formula & symmetry & functional & cell volume per atom [Å^3/atom] \\
\hline
rhombohedral P8Sr4Th3U & R-3m, rhombohedral & ML-DFT-r2SCAN & 27.2 \\
LiCoHfO4 & Imma & ML-r2SCAN+U & 10.7 \\
cubic Ag6Br8Pb & Fm-3m, cubic & ML-r2SCAN+U & 27.3 \\
monoclinic CuLaMgO6Sb & Pc, monoclinic & ML-r2SCAN+U & 11.7 \\
monoclinic As4Hf8S3 & C2/m, monoclinic & ML-DFT-PBEsol & 18.5 \\
orthorhombic O11SrZr5 & Cmcm, orthorhombic & ML-DFT-r2SCAN & 13.2 \\
orthorhombic Cl4MgNa2 & Pbam, orthorhombic & ML-DFT-r2SCAN & 22.5 \\
monoclinic Cl7Nb3S & Cm, monoclinic & ML-r2SCAN+U+rVV10 & 22.5 \\
orthorhombic Fe3Pt11 & Amm2, orthorhombic & ML-DFT-r2SCAN & 14.9 \\
trigonal C3NbTi4 & P-31m, trigonal & ML-DFT-PBEsol & 12.3 \\
Rb2AgBiCl6 & Fm-3m & ML-r2SCAN+rVV10 & 30.0 \\
RbScF4 & Cmcm & ML-r2SCAN+rVV10 & 16.9 \\
tetragonal BeCd3Te4 & I-42m, tetragonal & ML-HSE06+D3 & 29.8 \\
monoclinic F3O2V2 & Cc, monoclinic & ML-r2SCAN+U & 11.2 \\
trigonal Ca8F48InRb8Tl7 & P3m1, trigonal & ML-DFT-r2SCAN & 16.9 \\
hexagonal C3CoRe6 & P63mc, hexagonal & ML-DFT-r2SCAN & 11.6 \\